Estimates, from a fitted model

# ML-estimated refractive index; ML-estimated room-temperature thermal conductivity [W m⁻¹ K⁻¹]; ML-estimated Debye temperature [K]; ML-estimated volume modulus [GPa]; ML-estimated fundamental band gap [eV]
Cs<sub>3</sub>FeC<sub>6</sub>N<sub>6</sub> | 1.60 1.4 210 27 3.8
LiCoHPO<sub>5</sub> | 1.81 3.3 560 90 3.0
Mg<sub>0.0473</sub>Zr<sub>0.063</sub>Al<sub>0.874</sub>Hg<sub>0.0158</sub>N (No. 186) | 2.19 9 790 190 4.8
NaMgFeSi<sub>2</sub>O<sub>7</sub> | 1.74 3.7 610 110 2.9
Yb<sub>2</sub>Zr<sub>2</sub>O<sub>7</sub> | 2.04 2.5 510 180 3.8
SnH<sub>8</sub>N<sub>2</sub>F<sub>6</sub> | 1.44 2.0 330 22 6.9
Er<sub>4</sub>NiCu<sub>4</sub>O<sub>11</sub> | 2.18 2.5 370 140 2.1
Na<sub>2</sub>Cr(CO<sub>3</sub>)<sub>2</sub> | 1.69 3.2 490 60 3.3